Estimated by a model fitted to DFT

hafnium zirconium oxide (HfZrO4) [No. 7], P–Y defect pair (P_Hf–Y_Zr), an ordered alloy | ML-HSE | binding energy E_b ((P_Hf-Y_Zr)^{0} from P_Hf^{+1} + Y_Zr^{-1}, > 0 is attractive): 0.52 eV
α-quartz O2Si [No. 154], Si–Li defect pair (Si_O–Li_i) | estimated HSE | binding energy E_b (neutral pair from neutral constituents, > 0 is attractive): 4.08 eV
monoclinic HfO2, Na–Cu defect pair (Na_Hf–Cu_i) | ML-predicted HSE | binding energy E_b ((Na_Hf-Cu_i)^{-1} from Na_Hf^{-3} + Cu_i^{+2}, > 0 is attractive): 2.31 eV
hexagonal GaN, Mn–Mo defect pair (Mn_Ga–Mo_Ga) | ML-HSE | binding energy E_b ((Mn_Ga-Mo_Ga)^{+2} from Mn_Ga^{0} + Mo_Ga^{+2}, > 0 is attractive): 0.73 eV
4H-CSi, C–Zn defect pair (C_Si–Zn_C) | surrogate HSE | binding energy E_b ((C_Si-Zn_C)^{-2} from C_Si^{0} + Zn_C^{-2}, > 0 is attractive): 1.47 eV
wurtzite AlN [No. 186], B–Cl defect pair (B_Al–Cl_i) | ML-estimated HSE | binding energy E_b ((B_Al-Cl_i)^{-1} from B_Al^{0} + Cl_i^{-1}, > 0 is attractive): 1.1 eV
wurtzite OZn [No. 186], N–Ni defect pair (N_O–Ni_Zn) | ML-predicted HSE | binding energy E_b ((N_O-Ni_Zn)^{+1} from N_O^{+1} + Ni_Zn^{0}, > 0 is attractive): 0.83 eV
beta-Ga2O3 [No. 12], Mo–Sr defect pair (Mo_Ga–Sr_Ga) | ML-HSE | binding energy E_b ((Mo_Ga-Sr_Ga)^{+2} from Mo_Ga^{+3} + Sr_Ga^{-1}, > 0 is attractive): 1.25 eV
α-Al2O3, Y–H defect pair (Y_Al–H_i) | ML-predicted HSE | binding energy E_b (neutral pair from neutral constituents, > 0 is attractive): 0.13 eV